These calculated values have been blurred a little, so none is exact

Task: estimate the approximate HSE result for a fluorine–hydrogen defect pair (F_{i}–H_{i}) in diamond cubic elemental silicon (Fd-3m) (remark: at or just beyond a band edge in HSE06).
Answer: transition level (2+/0) above Ev 0.29 eV

Task: estimate the approximate HSE result for a gallium–oxygen defect pair (Ga_{Al}–O_{i}) in alpha-aluminum(III) oxide (R-3c).
Answer: transition level (0/2-) above Ev 4.38 eV